A fitted model's guesses.

LuInNiPt3Rh2 (P6/mmm) by ML-r2SCAN -> estimated energy gap 0.00 eV
Si-B-O-N glass (cation ratio Si:B = 86:14, N/(N+O) = 0.1) by ML-r2SCAN+rVV10 (remark: a learned potential made the glass) -> Young's modulus (Y) 71 GPa
SrPbV2S8 (C2/m), (010) surface, from the bulk band edges by ML-r2SCAN -> ionisation energy 6.22 eV
In0.9375Ga0.0625P0.4375Sb0.5625/In0.0625Al0.9375As0.3125Sb0.6875 heterojunction, strained to InP (001) by ML-HSE06 + spin-orbit coupling (remark: this method failed a lab check) -> E_c(In0.0625Al0.9375As0.3125Sb0.6875) - E_c(In0.9375Ga0.0625P0.4375Sb0.5625) 0.54 eV